Machine-learning estimates (not first-principles results).

Compound; Symmetry; System; Theory; Remark; Result
melt-quenched amorphous Mg0.54B0.46O0.78N0.3; -; -; ML-r2SCAN+rVV10; a learned potential made the glass; density (d) 2.61 g/cc
ML ZrS2 on a PtTe electrode; -; -; ML-r2SCAN+rVV10; -; work of adhesion W_adh for rigid separation 0.29 J m-2
Ga3Sn5F19; I4cm; -; ML-DFT-HSE06; -; predicted bandgap 5.15 eV
MgNiGe3O8; R-3m; -; ML-DFT-r2SCAN; -; compression modulus 162 GPa
melt-quenched amorphous Hf0.51Al0.49O1.48N0.18; -; -; ML-r2SCAN+rVV10; a learned potential made the glass; energy of formation ΔEf -3.25 eV atom⁻¹
tetragonal Ca2Sn7SbRh; I4mm, no. 107; -; ML-DFT-r2SCAN; -; predicted bandgap 0.00 eV
LaAlO3/PbTiO3 on a (001) LaAlO3 substrate; -; -; an ML model of a dielectric-dependent hybrid+SOC; this method failed a lab check; VBM of the first layer relative to the second layer -1.41 eV
trigonal LiTaTeO6; P-31c, no. 163; -; ML-DFT-HSE06; -; predicted bandgap 4.25 eV
monoclinic Cu2(NO4)F; C2/c, no. 15; F_i migration, ion charge: -1, path: the easiest; ML-r2SCAN on a learned potential's paths; -; E_mig 0.29 eV
NaMg3(HAsO4)2(AsO4); C2/c; N on O's site; ML-r2SCAN+rVV10 with HSE06 band edges; further charges may be stable; transition level ε(1+/0) measured from the VBM 1.20 eV
triclinic C8H6CuN3; P-1, no. 2; -; ML-r2SCAN+rVV10; -; effective hole mass 6.7 m_e
monoclinic Pu2HCl3; C2/m, no. 12; -; ML-DFT-r2SCAN; -; intrinsic resistivity at 300 K 155 uOhm cm